Estimated by a model fitted to DFT

When a La_Zr substitution paired with a Ni_Zr substitution in monoclinic ZrO2 is calculated with ML-predicted HSE06 (remark: shallow levels aren't counted), the +1/0 level, VBM-referenced is 0.45 eV. We ran surrogate HSE06 on Cl on the N site next to interstitial H in hexagonal GaN (remark: shallow levels aren't counted) and found that its position of the +3/+1 level above the VBM is 1.59 eV. We ran ML-HSE06 on the La_Ge substitutional defect immediately neighbouring C substituting for Ge in α-quartz GeO2 (space group P3121) (remark: shallow levels aren't counted) and found that its ε(+2/+1) above the valence band maximum is 0.49 eV. We ran estimated HSE06 on the Se-on-O substitution adjacent to C at an interstitial site in quartz (SiO2) (space group P3221) (remark: shallow levels aren't counted) and found that its +1/0 level relative to the VBM is 3.34 eV. We ran ML-HSE06 on silicon on the hafnium site beside a F_O substitution in hafnon, HfSiO4 (remark: shallow levels aren't counted) and found that its transition level above valence band (+1/0) is 4.67 eV. When a complex of iron in place of one aluminum atom and phosphorus substituting for aluminum in rhombohedral LaAlO3 is calculated with ML-estimated HSE06 (remark: shallow levels aren't counted), the location of ε(+4/+3) above the valence band edge is 0.14 eV. We ran ML-predicted HSE06 on a complex of arsenic at a nitrogen site and tellurium in place of one nitrogen atom in wurtzite AlN (remark: shallow levels aren't counted) and found that its position of the 0/-1 level above the VBM is 5.45 eV. When a nearest-neighbor pair of an extra, interstitial Cu atom and substitutional Ti on the Al sublattice in α-Al2O3 is calculated with surrogate HSE06 (remark: shallow levels aren't counted), the ε(+2/+1) above the valence band maximum is 3.56 eV. We ran ML-estimated HSE06 on the first-neighbour pair formed by an extra N atom between lattice sites and substitutional Ca on the Hf site in monoclinic HfO2 (remark: shallow levels aren't counted) and found that its E(-3/-5) − E_VBM is 4.14 eV. When P at a site normally held by Zr with B at a site normally held by Hf as its nearest neighbour in Hf0.5Zr0.5O2 in hafnia's polar orthorhombic form, with Hf and Zr in alternate (001) planes is calculated with ML-estimated HSE06 (remark: shallow levels aren't counted), the transition level above valence band (-4/-5) is 5.48 eV. We ran ML-predicted HSE06 on the O vacancy immediately neighbouring the Y_Mg substitutional defect in rock-salt MgO (remark: shallow levels aren't counted) and found that its thermodynamic charge transition level (+3/+2) from the valence band is 1.91 eV. We ran ML-predicted HSE06 on an arsenic atom occupying an oxygen site paired with a Zn_Zr substitution in ZrSiO4 (space group I41/amd) (remark: shallow levels aren't counted) and found that its transition level above valence band (+3/+2) is 1.37 eV. We ran ML-predicted HSE06 on rhenium on the gallium site next to interstitial nitrogen in zinc-blende GaAs (remark: shallow levels aren't counted) and found that its location of ε(0/-1) above the valence band edge is 0.88 eV. When a single Be atom replacing B paired with substitutional Ag on the B site at nearest-neighbour distance in h-BN is calculated with surrogate HSE06 (remark: shallow levels aren't counted), the +1/0 ionization level above the VBM is 0.55 eV. When a nearest-neighbor pair of a Ge atom occupying a W site and substitutional Cl on the Se sublattice in bulk 2H-WSe2 is calculated with ML-estimated HSE06 (remark: shallow levels aren't counted), the location of ε(0/-1) above the valence band edge is 0.25 eV. We ran estimated HSE06 on a complex of Fe at a Zn site and a Mg atom occupying a Zn site in wurtzite ZnO (remark: shallow levels aren't counted) and found that its ε(+1/0) referenced to the valence band edge is 1.82 eV. We ran ML-estimated HSE06 on C substituting for Si immediately neighbouring C at a site normally held by N in beta-Si3N4 (space group P63/m) (remark: shallow levels aren't counted) and found that its position of the +3/+2 level above the VBM is 0.05 eV. We ran estimated HSE06 on the H_i-Na_i complex in diamond cubic Si (remark: shallow levels aren't counted) and found that its +2/0 level, VBM-referenced is 0.14 eV. When an extra Cu atom between lattice sites as a nearest neighbour of a single F interstitial in diamond is calculated with ML-HSE06 (remark: shallow levels aren't counted), the ε(0/-1) above the valence band maximum is 4.5 eV. We ran surrogate HSE06 on Cu at a site normally held by C directly beside interstitial Be in 3C-SiC (remark: shallow levels aren't counted) and found that its 0/-1 thermodynamic level (from VBM) is 1.48 eV. We ran surrogate HSE06 on the Mo-on-Ga substitution as a nearest neighbour of Sn on the Ga sublattice in β-Ga2O3 (remark: shallow levels aren't counted) and found that its +4/+3 ionization level above the VBM is 1.01 eV. We ran ML-HSE06 on a Li_Be substitution paired with an Y_Be substitution in wurtzite BeO (remark: shallow levels aren't counted) and found that its E(0/-2) − E_VBM is 8.67 eV. We ran ML-HSE06 on the B_Ca-N_i complex in fluorite CaF2 (remark: shallow levels aren't counted) and found that its location of ε(+3/+2) above the valence band edge is 1.92 eV. We ran surrogate HSE06 on an extra Cl atom between lattice sites next to the B-on-Cd substitution in zinc-blende CdTe (remark: shallow levels aren't counted) and found that its energy of the +2/0 transition above the valence band top is 0.28 eV. We ran ML-HSE06 on Hf at a La site paired with Sn at a La site in hexagonal La2O3 (remark: shallow levels aren't counted) and found that its -2/-4 thermodynamic level (from VBM) is 5.03 eV. We ran ML-HSE06 on the Ba_Ti-Ta_Ti pair in rutile TiO2 (remark: shallow levels aren't counted) and found that its thermodynamic +2/+1 level above the valence band is 0.32 eV. When N on O's site next to interstitial vanadium (V, which isn't a vacancy) in rutile SnO2 (space group P42/mnm) is calculated with estimated HSE (remark: shallow levels aren't counted), the ε(+2/+1) − E_v is 2.62 eV. When a complex of beryllium in place of one silicon atom and substitutional nitrogen on the silicon sublattice in Si2N2O (space group Cmc21) is calculated with ML-HSE06 (remark: shallow levels aren't counted), the thermodynamic charge transition level (-2/-3) from the valence band is 4.53 eV. We ran ML-predicted HSE06 on a nearest-neighbor pair of Y in place of one Zn atom and substitutional Re on the Zn sublattice in zinc-blende ZnTe (remark: shallow levels aren't counted) and found that its +2/+1 level, VBM-referenced is 0.87 eV. We ran ML-HSE06 on Be at an interstitial site next to a single Mg atom replacing Sc in cubic Sc2O3 (remark: shallow levels aren't counted) and found that its thermodynamic charge transition level (+1/-1) from the valence band is 5.06 eV. We ran ML-estimated HSE06 on a single Ta atom replacing Zn in the first coordination shell of a vacancy on the Zn sublattice in zinc-blende ZnS (space group F-43m) (remark: shallow levels aren't counted) and found that its +1/-1 ionization level above the VBM is 0.57 eV. We ran ML-HSE06 on Mg on the W sublattice directly beside a single Sn atom replacing W in 2H-WS2 (remark: shallow levels aren't counted) and found that its thermodynamic -1/-2 level above the valence band is 0.4 eV.